Estimates, from a fitted model

For each compound: ML-estimated room-temperature thermal conductivity [W/(m K)]; ML-estimated formation enthalpy [eV/atom]; ML-estimated Debye temperature [K]; ML-estimated bulk modulus [GPa]; ML-estimated average volume per atom [Å³]
Zn0.38Mg0.62Se, 3.8 -1.3 260 55 24.6
Ga0.5Al0.5Sb, 18 -0.25 280 57 28.6
Ag3NbS3.84Se0.16, 0.8 -0.52 180 26.8 24.9
CuI2 (copper(II) iodide), 1.5 -0.23 130 17.6 32.1
Yb3In5O12, 6.0 -2.7 420 168 13.18
Ta2EuS4.8Te1.2, 1.4 -1.3 190 52 23.2
Ag3AlSb2O8, 2.4 -1.5 370 136 12.50
Si7Ir, 12 -0.13 470 129 15.97
GaCa3Sb3, 1.5 -0.9 250 41.3 29.4
Zn3Si2Te6, 2.1 -0.36 180 31.6 29.1
AgCr0.5Si1.5S4, 1.0 -0.70 270 40.4 20.2
Sc1.05Yb0.95Si2O7, 5.0 -3.5 560 158 12.01
ScMnP, 5.9 -1.1 490 119 14.82
TlSm7P2O17, 1.4 -3.3 370 131 13.93
NiFeNaF6, 3.5 -2.6 400 58 12.36
NbNdSb, 6.6 -0.80 230 87 24.4